{"compound": "CaIr(GeO4)2", "space_group": "P-43m", "method": "ML-DFT-r2SCAN", "effective mass (holes) [m_e]": 3.3}
{"compound": "C18H22N2S10", "space_group": "P-1", "method": "ML-r²SCAN+rVV10", "effective mass (holes) [m_e]": 5.3}
{"compound": "Cs2CaCdCl6", "space_group": "Fm-3m", "method": "ML-r²SCAN+rVV10", "effective mass (holes) [m_e]": 2.03}
{"compound": "V12Cr3Fe3Si2O40", "space_group": "P1", "method": "ML-r²SCAN+U", "effective mass (holes) [m_e]": 18.1}
{"compound": "Na31YbH7I7Cl20", "space_group": "P-1", "method": "ML-r²SCAN+rVV10", "effective mass (holes) [m_e]": 29.2}
{"compound": "ZnInSbSe", "space_group": "R3m", "method": "ML-r²SCAN+rVV10", "effective mass (holes) [m_e]": 0.303}
{"compound": "KIO3", "space_group": "R3c", "method": "ML-DFT-r2SCAN", "effective mass (holes) [m_e]": 0.98}
{"compound": "LiSr4Si4N8Cl", "space_group": "P4nc", "method": "ML-DFT-r2SCAN", "effective mass (holes) [m_e]": 1.22}
{"compound": "Cr2TiBr4", "space_group": "I4_1/amd", "method": "ML-r²SCAN+U", "effective mass (holes) [m_e]": 5.8}
{"compound": "Ba4Ti2SnO7F6", "space_group": "P2/c", "method": "ML-DFT-r2SCAN", "effective mass (holes) [m_e]": 3.8}
{"compound": "Ca3Ti3VCo3Bi6O22", "space_group": "Cm", "method": "ML-r²SCAN+U", "effective mass (holes) [m_e]": 11.8}
{"compound": "Y3BiO6", "space_group": "Ia-3", "method": "ML-DFT-r2SCAN", "effective mass (holes) [m_e]": 2.33}
{"compound": "AlTe", "space_group": "P1", "method": "ML-DFT-r2SCAN", "effective mass (holes) [m_e]": 0.63}
{"compound": "CaThBr6", "space_group": "Pmma", "method": "ML-r²SCAN+rVV10", "effective mass (holes) [m_e]": 1.63}
{"compound": "Li4SnO4", "space_group": "Cmcm", "method": "ML-DFT-r2SCAN", "effective mass (holes) [m_e]": 3.4}
{"compound": "B14H12N4BaS2", "space_group": "Pc", "method": "ML-r²SCAN+rVV10", "effective mass (holes) [m_e]": 5.0}
{"compound": "YHfN2F", "space_group": "P-3m1", "method": "ML-DFT-r2SCAN", "effective mass (holes) [m_e]": 0.84}
{"compound": "TlAg2RhBr6", "space_group": "R-3", "method": "ML-r²SCAN+rVV10", "effective mass (holes) [m_e]": 2.15}
{"compound": "Ba2MgS3", "space_group": "Immm", "method": "ML-DFT-r2SCAN", "effective mass (holes) [m_e]": 0.91}
{"compound": "FrSc(CO3)2", "space_group": "C2/c", "method": "ML-DFT-r2SCAN", "effective mass (holes) [m_e]": 4.2}
{"compound": "Ba9Lu6P8I6O33", "space_group": "I2_12_12_1", "method": "ML-r²SCAN+rVV10", "effective mass (holes) [m_e]": 3.13}
{"compound": "Tl28Sb2Se11S6", "space_group": "P-4m2", "method": "ML-r²SCAN+rVV10", "effective mass (holes) [m_e]": 0.54}
{"compound": "Th4H7ClS4", "space_group": "P2_1", "method": "ML-r²SCAN+rVV10", "effective mass (holes) [m_e]": 1.11}
{"compound": "K2MgHfO4", "space_group": "P2/m", "method": "ML-DFT-r2SCAN", "effective mass (holes) [m_e]": 2.02}